Bi16S3 (bismuth sulfide) (space group R-3m)
functional: ML-r2SCAN+rVV10
plasma energy: 1.45 eV

Hf15OsO32 (space group P1)
functional: ML-r2SCAN
ΔEf: -3.62 eV atom⁻¹